Fe0.68B0.24P0.08 glass by ML-r2SCAN (remark: a learned potential made the glass) → dens. 7.01 g/cm^3